Formula & Space group & Case & Functional & Result \\
\hline
Rb$_4$YLuB$_2$Se$_2$O$_{12}$ & Pnma, no. 62 & - & ML-r²SCAN & effective mass of electrons 2.41 mₑ \\
Rh & - & aluminum dissolved at low concentration & ML-r²SCAN & enthalpy of solution from the pure element -2.01 eV \\